At the ML-HSE06 with spin–orbit coupling level, the In$_{0.25}$Al$_{0.625}$Ga$_{0.125}$As$_{0.0625}$Sb$_{0.9375}$–In$_{0.625}$Ga$_{0.375}$As$_{0.8125}$Sb$_{0.1875}$ heterointerface grown on GaAs(001) (remark: this method failed a lab check) shows a valence-band offset (In$_{0.25}$Al$_{0.625}$Ga$_{0.125}$As$_{0.0625}$Sb$_{0.9375}$ minus In$_{0.625}$Ga$_{0.375}$As$_{0.8125}$Sb$_{0.1875}$) of 0.42 eV.
According to ML-r2SCAN+rVV10, the 1L BiOI/Ga(010) interface has an unrelaxed work of separation W$_{sep}$ of 0.26 J/m2.
At the ML-DD-RSH-CAM with spin-orbit coupling level, Al3 Li1 P2 Sn1 [#44] shows a predicted VBM–CBM gap of 0.96 eV.
At the ML-r2SCAN+rVV10 level, Va$_\text{S}$ (q = 0) in Cs4 S9 Sn3 Sr1 [#146] (μ_S at the S-rich limit) shows a defect formation enthalpy ΔH$_{f}$ of 1.43 eV.
At the ML-r2SCAN+U level, Mo7 O25 P2 [#14] shows a predicted VBM–CBM gap of 0.99 eV.
According to ML-r²SCAN, crystalline HfTi on amorphous HfO2 (remark: a learned potential made the glass) has an unrelaxed work of separation of 4.27 J/m2.
At the ML-r²SCAN level, Ga2 Mg2 S3 [#164] shows a predicted VBM–CBM gap of 0.45 eV.
At the ML-r²SCAN level, Mn1 Ni2 Rh5 [#71] shows a ΔE$_{f}$ of -0.05 eV per atom.
At the ML-r2SCAN+rVV10 level, RbHf2Re4 [P2/m] shows a modulus of rigidity (G) of 40.5 GPa.
According to ML-r2SCAN+U and HSE06, Ba2 Mn1 Nb1 O6 [#139] has a static relative permittivity of 34.7.
According to an ML model of the study of a defect (r2SCAN, against HSE06's band edges), F$_\text{i}$ in Ba3 La4 O9 [#146] (remark: further charges may be stable) has a ΔE$_{f}$ of the defect at midgap under optimal growth conditions for its formation of -0.31 eV.
At the ML-r²SCAN level, the (110) surface of Ga1 Ti1 [#123] shows a DFT-r2SCAN adsorption energy of atomic sulfur of -2.28 eV.
At the ML-r2SCAN+rVV10 with HSE06 band edges level, Va$_\text{Y}$ in Ag1 S2 Y1 [#62] (Δμ at the growth limit of lowest defect ΔH$_{f}$) (remark: further charges may be stable) shows an E$_{form}$ (E$_{F}$ at midgap) of 1.14 eV.
According to ML-r²SCAN, La4 N2 O3 [#12] has a static relative permittivity of 25.9.
According to ML-r2SCAN+rVV10 with HSE06 band edges, Ca on Sn's site in Rb2AuSn [I-4c2] (in the growth that favours it most) (remark: further charges may be stable) has an E$_{form}$ (E$_{F}$ at midgap) of 1.29 eV.
At the ML-r2SCAN+rVV10 level, As1 F7 Rb3 [#127] shows a predicted VBM–CBM gap of 0.58 eV.